Rough figures, taken from calculations and perturbed at random.

Approximate DFT-r2SCAN binding energy of the complex (Al(Si)[-] + C(Si)[0] → (Al(Si)-C(Si))[-], > 0 is attractive) for Al on Si's site next to C on Si's site in α-quartz SiO2 (P3221): 0.6 eV.
Using approximate DFT-HSE06, we find that the binding energy of the complex (C(O)[2-] + V(O)[-] → (C(O)-V(O))[3-], > 0 is attractive) for a C atom occupying an O lattice site neighboring an O monovacancy in α-Al2O3 (remark: the host may rearrange around C_O–v_O(-3); a lower state of C_O–v_O(-3) may be missing) is 0.43 eV.
The approximate PBE0 binding energy of the complex (Ca(Y)[0] + Zr(Y)[+] → (Ca(Y)-Zr(Y))[+], > 0 is attractive) for Ca on Y's site next to Zr on Y's site in cubic Y2O3 (Ia-3) is about 0.06 eV.
The approximate DFT-r2SCAN functional places the binding energy of the complex (O(Se)[0] + Re(W)[+] → (O(Se)-Re(W))[+], > 0 is attractive) for O on Se's site next to Re on W's site in 2H-WSe2 (P63/mmc) (remark: the donor level of Re_W is probably too deep) at about -0.60 eV.
Result for a Ga atom occupying an Al lattice site neighboring an Y atom occupying an Al lattice site in α-Al2O3, approximate DFT-HSE06 level, binding energy of the complex (Ga(Al)[0] + Y(Al)[0] → (Ga(Al)-Y(Al))[0], > 0 is attractive): about -0.1 eV.
For a system consisting of C on O's site next to La on Zr's site in HfZrO4 (Pc, an ordered alloy), the approximate PBE0 binding energy of the complex (C(O)[0] + La(Zr)[-] → (C(O)-La(Zr))[-], > 0 is attractive) is about 0.40 eV.
[approximate DFT-HSE06] The binding energy of the complex (Fermi level at the valence band maximum, > 0 is attractive) for Fe on Ga's site next to S on N's site in wurtzite GaN (P63mc) is about -0.14 eV.
The binding energy of the complex (B(C)[0] + P(Si)[+] → (B(C)-P(Si))[+], > 0 is attractive) obtained with approximate DFT-r2SCAN for a B atom occupying a C lattice site neighboring a P atom occupying a Si lattice site in zinc-blende SiC is about 1.07 eV.
Property: binding energy of the complex (Fermi level in the middle of the gap, > 0 is attractive); system: an Y atom occupying an Al lattice site neighboring interstitial H in α-Al2O3 (#167); approximate DFT-HSE06 value: about 0.2 eV.
Turning to a P atom occupying a C lattice site neighboring interstitial O in 4H-SiC (remark: P_C–O_i(+1) is lower with its parts further apart), the approximate DFT-HSE06 binding energy of the complex (Fermi level in the middle of the gap, > 0 is attractive) amounts to about -0.10 eV.
For the binding energy of the complex (Be(Ga)[+] + Mg(Ga)[0] → (Be(Ga)-Mg(Ga))[+], > 0 is attractive) of a Be atom occupying a Ga lattice site neighboring a Mg atom occupying a Ga lattice site in β-Ga2O3 (#12) (remark: the host may rearrange around Be_Ga–Mg_Ga(+1)), approximate DFT-HSE06 yields 0.36 eV.
